Output of a DFT surrogate for known or invented materials (not simulated directly):

With ML-DFT-r2SCAN, we obtain for a neutral Nb vacancy in NbRh3 (Pm-3m) (Nb-rich) a formation energy of 4.38 eV.
With ML-r2SCAN+U, we obtain for a neutral Gd vacancy (VGd) in orthorhombic Gd2SrO4 (Pmmn) (Gd-rich conditions) a formation energy of 12.66 eV.
Calculations on a neutral O vacancy (VO) in orthorhombic GaBiSr2O5 (Cmc2_1) (O-rich conditions) with ML-DFT-r2SCAN yield a formation energy of 4.01 eV.
Calculations on a neutral W vacancy (VW) in hexagonal W3N (P6_322) (W-rich conditions) with ML-DFT-r2SCAN yield a formation energy of 1.00 eV.
With ML-DFT-r2SCAN, we obtain for a neutral Hf vacancy (VHf) in orthorhombic HfCu2K2Te4 (C222) (Hf-rich conditions) a formation energy of 4.08 eV.
Calculations on a neutral O vacancy (VO) in monoclinic Al2P4Pd2O15 (C2/c) (O-rich conditions) with ML-DFT-r2SCAN yield a formation energy of 3.97 eV.
Calculations on a neutral O vacancy (Vac_O) in rhombohedral VCu3O3Te (R3m) (O-rich conditions) with ML-DFT-r2SCAN yield a formation energy of 4.46 eV.
With ML-DFT-r2SCAN, we obtain for a neutral Mg vacancy (VMg) in orthorhombic WMg3N4 (Pmn2_1) (Mg-rich conditions) a formation energy of 7.06 eV.
Calculations on a neutral O vacancy (VO) in trigonal Mo2SeO3 (P3m1) (O-rich conditions) with ML-r2SCAN+rVV10 yield a formation energy of 4.52 eV.
With ML-DFT-r2SCAN, we obtain for a neutral Ag vacancy (VAg) in tetragonal AgPt5P (P4/mmm) (Ag-rich conditions) a formation energy of 0.99 eV.
With ML-DFT-r2SCAN, we obtain for a neutral S vacancy (VS) in cubic YS (Fm-3m) (S-rich conditions) a formation energy of 4.61 eV.
Calculations on a neutral Ta vacancy in TaMoN2 (Pmmn) (Ta-rich) with ML-DFT-r2SCAN yield a formation energy of 1.10 eV.
With ML-DFT-r2SCAN, we obtain for a neutral Sr vacancy (VSr) in orthorhombic Zn4Ag4Sr3 (Immm) (Sr-rich conditions) a formation energy of 2.37 eV.
Calculations on a neutral Se vacancy (VSe) in hexagonal TaHSe (P-62m) (Se-rich conditions) with ML-DFT-r2SCAN yield a formation energy of 3.14 eV.
With ML-DFT-r2SCAN, we obtain for a neutral Li vacancy (VLi) in trigonal LiCd2CuS4 (P31m) (Li-rich conditions) a formation energy of 3.40 eV.
With ML-DFT-r2SCAN, we obtain for a neutral N vacancy (VN) in AlTi2N MAX phase (N-rich conditions) a formation energy of 5.04 eV.
Calculations on a neutral S vacancy (VS) in orthorhombic Sc2ZnS4 (Pnma) (S-rich conditions) with ML-r2SCAN+rVV10 yield a formation energy of 3.88 eV.
With ML-r2SCAN+rVV10, we obtain for a neutral Sn vacancy in MgSn2Te3 (P-3m1) (Sn-rich) a formation energy of -0.08 eV.
Calculations on a neutral Cd vacancy in Ag2CdMnS4 (Pmn21) (Cd-rich) with ML-DFT-r2SCAN yield a formation energy of 2.87 eV.
Calculations on a neutral Bi vacancy (VBi) in monoclinic Bi6ZnNa (C2/m) (Bi-rich conditions) with ML-DFT-PBEsol yield a formation energy of 0.48 eV.
With ML-DFT-HSE06, we obtain for a neutral O vacancy (VO) in triclinic SnCaO3 (P-1) (O-rich conditions) a formation energy of 3.88 eV.
With ML-DFT-r2SCAN, we obtain for a neutral Cr vacancy (Vac_Cr) in tetragonal Cr3V5 (I4/mcm) (Cr-rich conditions) a formation energy of 2.49 eV.
With ML-DFT-HSE06, we obtain for a neutral O vacancy in Na6CeO5 (Cmcm) (O-rich) a formation energy of 5.19 eV.
With ML-DFT-r2SCAN, we obtain for a neutral Tl vacancy (VTl) in trigonal Tl4NaBa3F19 (P3c1) (Tl-rich conditions) a formation energy of 8.45 eV.
With ML-DFT-r2SCAN, we obtain for a neutral Ni vacancy in HfNiGa (Cm) (Ni-rich) a formation energy of 1.67 eV.
Calculations on a neutral Al vacancy (VAl) in orthorhombic Al7ZrY12 (Ibam) (Al-rich conditions) with ML-DFT-r2SCAN yield a formation energy of 2.15 eV.
With ML-DFT-r2SCAN, we obtain for a neutral Ga vacancy in Zn13Ga3 (Amm2) (Ga-rich) a formation energy of 0.05 eV.
With ML-DFT-r2SCAN, we obtain for a neutral Se vacancy (VSe) in orthorhombic Cd2Ca3Sb2Se2 (Pnnm) (Se-rich conditions) a formation energy of 4.68 eV.
Calculations on a neutral Na vacancy in Cs2NaTaTe4 (Fddd) (Na-rich) with ML-r2SCAN+rVV10 yield a formation energy of 2.71 eV.
Calculations on a neutral Nd vacancy in NdY3O6 (C2) (Nd-rich) with ML-DFT-r2SCAN yield a formation energy of 13.59 eV.
Calculations on a neutral O vacancy (VO) in monoclinic Re2FeO8 (C2/m) (O-rich conditions) with ML-DFT-r2SCAN yield a formation energy of 3.95 eV.
With ML-DFT-r2SCAN, we obtain for a neutral Rh vacancy (VRh) in rhombohedral RhRaF6 (R-3m) (Rh-rich conditions) a formation energy of 8.63 eV.